Estimated by a model fitted to DFT

Task: estimate the ML-predicted r2SCAN+rVV10 result for thorium monophosphide (100) on top of sodium fluoride (100) (remark: this method failed a lab check: work of separation).
Answer: work of separation 0.4 J/m²

Q: What does ML-predicted r2SCAN+rVV10 give for P-6m2 LiPd(0001) on Fm-3m K2S(111) (remark: this method failed a lab check: work of separation)?
A: The work of separation is 0.5 J/m².

Q: What does ML-predicted r2SCAN+rVV10 give for Pm-3m HfIr3(111) on Pm-3m PrMg(111)?
A: The work of separation is 3.8 J/m².

Task: estimate the ML-predicted r2SCAN+rVV10 result for β-Co(100) on top of tantalum dioxide (100).
Answer: work of separation 2.2 J/m²

Task: estimate the ML-predicted r2SCAN+rVV10 result for Fm-3m Ac(111) on F-43m GaAs(111)B (remark: this method failed a lab check: work of separation).
Answer: work of separation 2.2 J/m²

Task: estimate the ML-predicted r2SCAN+rVV10 result for strontium(111)/orthorhombic perovskite-structured strontium hafnate (001) (remark: this method failed a lab check: a work of adhesion's change between two substrates).
Answer: work of separation 0.9 J/m²

Task: estimate the ML-predicted r2SCAN+rVV10 result for VNi3(001) on top of potassium tetrachloroplatinate (001) (remark: this method failed a lab check: work of separation).
Answer: work of separation 0.3 J/m²

Task: estimate the ML-predicted r2SCAN+rVV10 result for tantalum(110) on top of zinc tungstate (010) (remark: this method failed a lab check: work of separation).
Answer: work of separation 2.2 J/m²

Q: What does ML-predicted r2SCAN+rVV10 give for AgMg(110)/scheelite-structured barium tungstate (001) (remark: this method failed a lab check: a work of adhesion's change between two substrates)?
A: The work of separation is 0.7 J/m².

Task: estimate the ML-predicted r2SCAN+rVV10 result for manganese aluminum (001) on top of ruthenium dioxide (100).
Answer: work of separation 4.3 J/m²

Task: estimate the ML-predicted r2SCAN+rVV10 result for Pm-3m VIr3(110) on P63/mmc Na3Sb(0001) (remark: this method failed a lab check: work of separation).
Answer: work of separation 1.7 J/m²

Task: estimate the ML-predicted r2SCAN+rVV10 result for palladium silicide (10-10) on top of zirconium monotelluride (10-11).
Answer: work of separation 2.7 J/m²

Q: What does ML-predicted r2SCAN+rVV10 give for BiGaO3(100) on top of rhombohedral gallium oxide (01-12)?
A: The work of separation is 1.7 J/m².

Q: What does ML-predicted r2SCAN+rVV10 give for orthorhombic strontium zirconate (010) on top of strontium hafnate (010)?
A: The work of separation is 3 J/m².

Q: What does ML-predicted r2SCAN+rVV10 give for AuSn(0001) on top of MgCu2(111)?
A: The work of separation is 2.7 J/m².

Task: estimate the ML-predicted r2SCAN+rVV10 result for indium(101) on top of hafnium(10-11).
Answer: work of separation 2.9 J/m²